Surrogate-model predictions

We ran ML-r²SCAN on RhPtMnSb in Pmmm and found that its states at the Fermi level is 0.464 per eV per atom.

We ran ML-r²SCAN on Ag₄Al₅ in P6₃/mmc and found that its states at the Fermi level is 0.277 per eV per atom.

We ran ML-r²SCAN on MgAgAu₆ in Amm2 and found that its states at the Fermi level is 0.277 per eV per atom.

When MgTiRu2 in Fm-3m is calculated with ML-r²SCAN, the states at the Fermi level is 1.00 per eV per atom.

We ran ML-r²SCAN on Fe₆Zn₅Ge in P2/m and found that its states at the Fermi level is 0.392 per eV per atom.

We ran ML-r²SCAN on Y₈Ga₂Sb₄As₃ in C2/m and found that its states at the Fermi level is 0.303 per eV per atom.

We ran ML-r²SCAN on Fe₂V₉In in P4/mmm and found that its states at the Fermi level is 0.85 per eV per atom.

We ran ML-r²SCAN on Pd₂Hf₂Al₃ in C2/m and found that its states at the Fermi level is 0.416 per eV per atom.

We ran ML-r²SCAN on Ti₆PtC₄ in Cmcm and found that its states at the Fermi level is 0.316 per eV per atom.

When Ba₃In₄ in Immm is calculated with ML-r²SCAN, the states at the Fermi level is 0.542 per eV per atom.

We ran ML-r²SCAN on ZrV₃N₂As₂ in P3m1 and found that its states at the Fermi level is 0.473 per eV per atom.

When Ca2Pt3ZnSi4 in P-4m2 is calculated with ML-r²SCAN, the states at the Fermi level is 0.366 per eV per atom.